Formula	Space group	Method	Result
Ba3SrNiO5	#129	ML-r²SCAN+U and HSE06	high-frequency dielectric constant ε_∞ 3.9
CaSiS3	C2/m	ML-r²SCAN and r²SCAN+rVV10	high-frequency dielectric constant ε_∞ 4.7
Mg2Zn2TeS3	C2	ML-HSEsol	high-frequency dielectric constant ε_∞ 4.9
Ba5In2Se8	#42	ML-r2SCAN	high-frequency dielectric constant ε_∞ 5.5
Na7Li2Mn3Ni8As7O36	#148	ML-HSE06, on the structure from r²SCAN+U	high-frequency dielectric constant ε_∞ 3.4
YAg3OBr4	#2	ML-r2SCAN	high-frequency dielectric constant ε_∞ 4.5
ScAg3Se3	#148	ML-HSE06	high-frequency dielectric constant ε_∞ 9
Zn3IO5F3	#65	ML-r2SCAN	high-frequency dielectric constant ε_∞ (r2SCAN) 3.6
VO(PO4)	Pnma	ML-HSE06	high-frequency dielectric constant ε_∞ 3.7
La2O2Se	#194	ML-r2SCAN	high-frequency dielectric constant ε_∞ 5.2
KInO2	#230	ML-r2SCAN	high-frequency dielectric constant ε_∞ (r2SCAN) 3.4
Ba6Ga2O8(O2)	I4/m	ML-HSE06	high-frequency dielectric constant ε_∞ 3.5
Y2MgGeO6	P21/c	ML-HSE06	high-frequency dielectric constant ε_∞ 3.7
CaAc2H6Pt4O8	#20	ML-r2SCAN	high-frequency dielectric constant ε_∞ 6.8
NiSnOSe	#2	ML-HSE06	high-frequency dielectric constant ε_∞ 10
NdDyO3	#62	ML-r2SCAN	high-frequency dielectric constant ε_∞ 4.3
Ca2CrSnN4	R3	ML-HSE06	high-frequency dielectric constant ε_∞ 6.9
Na3RhH4	#63	ML-r2SCAN	high-frequency dielectric constant ε_∞ 6.6
Al2GeSe5	#1	ML-r²SCAN and r²SCAN+rVV10	high-frequency dielectric constant ε_∞ 6.0
SrBi2SnS6	#146	ML-r2SCAN	high-frequency dielectric constant ε_∞ 9
Y2Ti3O9	#11	ML-r²SCANh	high-frequency dielectric constant ε_∞ 5.0
LiVRhGa	#216	ML-r2SCAN	high-frequency dielectric constant ε_∞ 31
Ca3AlP3	Cmce	ML-HSE06	high-frequency dielectric constant ε_∞ 7.1
PdRe2O8	C2/c	ML-HSE06	high-frequency dielectric constant ε_∞ 3.5